Estimates for ideal, clean interfaces

With estimated r²SCAN+rVV10, we obtain for niobium(111) [Im-3m]/Co2AlSi2(0001) [P-3m1] a W_sep of 4.41 J m-2.

Calculations on palladium(110) [Fm-3m]/Cr5B3(101) [I4/mcm] with estimated r²SCAN+rVV10 yield a W_sep of 4.78 J m-2.